Estimated by a model fitted to DFT

| Crystal | Case | Functional | Binding energy (positive if they attract) (Fermi level at the conduction band's bottom) [eV] |
|---|---|---|---|
| m-HfO₂ | N incorporated on the O sublattice next to N incorporated on the O sublattice | estimated HSE06 hybrid DFT | -0.29 |